A fitted model's guesses for real and hypothetical materials (not simulated directly):

an ML model of the study of a defect (r2SCAN, against HSE06's band edges) gives the Au_i defect in zinc molybdenum oxide Zn3Mo2O9 (P21/m) (remark: further charges may be stable) a defect formation enthalpy at mid-gap EF under the growth conditions most favourable to the defect of 2.1 eV.
ML-r2SCAN+rVV10 with HSE06 band edges predicts that the Cu_i defect in aluminum phosphide AlP (P63mc) (in the growth that favours it most) (remark: further charges may be stable) has a defect formation enthalpy with the Fermi energy at midgap of 1.3 eV.
ML-r2SCAN with HSE06 band edges gives the P_S defect in gallium sulfide Ga2S3 (Cc) (in the growth that favours it most) (remark: further charges may be stable) a defect formation enthalpy with the Fermi energy at midgap of 0.7 eV.
ML-r2SCAN with HSE06 band edges predicts that the Cl_i defect in aluminum tantalum oxide AlTaO4 (P2/c) (in the growth that favours it most) (remark: further charges may be stable) has a defect formation enthalpy with the Fermi energy at midgap of 7.4 eV.
ML-r2SCAN with HSE06 band edges predicts that Co on Nb's site in LuNbO4 (P2/c) (in the growth that favours it most) (remark: further charges may be stable) has a defect formation enthalpy with the Fermi energy at midgap of 1.0 eV.
ML-r2SCAN with HSE06 band edges predicts that the V_Ba defect in BaCa2(PO4)2 (P1) (in the growth that favours it most) (remark: further charges may be stable) has a defect formation enthalpy with the Fermi energy at midgap of -1.1 eV.
ML-r2SCAN with HSE06 band edges predicts that the V_Se defect in yttrium silver selenide YAgSe2 (P212121) (in the growth that favours it most) (remark: further charges may be stable) has a defect formation enthalpy with the Fermi energy at midgap of 2.6 eV.
ML-r2SCAN with HSE06 band edges gives interstitial O in Ge(SeO3)2 (Pa-3) (in the growth that favours it most) (remark: further charges may be stable) a defect formation enthalpy with the Fermi energy at midgap of 3.0 eV.
ML-r2SCAN with HSE06 band edges predicts that the Bi_Si defect in strontium calcium silicide SrCaSi (Pnma) (in the growth that favours it most) (remark: further charges may be stable) has a defect formation enthalpy with the Fermi energy at midgap of 0.0 eV.
ML-r2SCAN with HSE06 band edges gives Li on Ca's site in BaCa2Si3O9 (P-1) (in the growth that favours it most) (remark: further charges may be stable) a defect formation enthalpy with the Fermi energy at midgap of 0.1 eV.
ML-r2SCAN with HSE06 band edges gives the Sr_Zn defect in strontium zinc selenide SrZn7Se8 (P21) (in the growth that favours it most) (remark: further charges may be stable) a defect formation enthalpy with the Fermi energy at midgap of 1.1 eV.
ML-r2SCAN with HSE06 band edges gives Br on Se's site in Th2Se5 (Pbcn) (in the growth that favours it most) (remark: further charges may be stable) a defect formation enthalpy with the Fermi energy at midgap of 1.0 eV.